Surrogate-model predictions

## monoclinic HfO2, complex of a vacancy on the Hf sublattice and a vacant Hf site at nearest-neighbour separation
surrogate HSE06 results
remark: shallow levels aren't counted
ε(-3/-4) measured down from the conduction band edge: 3.43 eV